Cu1 Ta4 [R-3m, rhombohedral], neutral V_{Cu}, copper-rich environment | ML-r2SCAN meta-GGA | ΔEf 1.50 eV
glassy Si-Ge-Al-B-O-N (cation ratio Si:Ge:Al:B = 57:19:16:8, N/(N+O) = 0.61) | ML-r²SCAN with HSE06's shift (remark: a learned potential made the glass; this method failed a lab check) | estimated E_Tauc 4.30 eV
Li3Sc3HfS8 [R-3m] | ML-r²SCAN+rVV10 | electron effective mass 0.62 m_0
glassy SnSiGeAlOx (Sn:Si:Ge:Al = 41:33:15:11) | ML-r2SCAN meta-GGA (remark: a learned potential made the glass) | static relative permittivity εr 8.6
O12 Sc6 W1 [R-3, rhombohedral], O_{i}, in the growth regime where the defect forms most readily | ML-r²SCAN with HSE06 band edges (remark: further charges may be stable) | defect formation energy with EF halfway between the VBM and CBM 2.20 eV
Ag3P3W2O15 [R-3] | ML-r2SCAN meta-GGA | ε∞ 3.95
ZrS3(001) on top of Sc2O3(110) | ML-r²SCAN+rVV10 with HSE06 band edges | VBO (film − the substrate) -0.29 eV
AuZn/AlGaN2(000-1) metal-semiconductor junction | ML-r2SCAN meta-GGA | interface energy 1.49 J/m2